Values estimated by a neural network for possibly hypothetical materials:

orthorhombic PaTaC₂ (protactinium tantalum carbide) [Pnma, No. 62] by ML-DFT-r2SCAN => energy of formation -0.70 eV/atom
monoclinic Sn₂ScIn₃S₈ (tin scandium indium sulfide) [C2/m, No. 12], (010) face by ML-DFT-r2SCAN => ionization energy 5.45 eV
triclinic N [P-1, No. 2], Se(N) center by ML-DFT-HSE06 (remark: further charges may be stable) => transition level above valence band (+1/0) 2.89 eV
film of AuSb on Al₂O₃ by ML-DFT-r2SCAN (remark: a learned potential made the glass) => unrelaxed work of separation 0.28 J/m²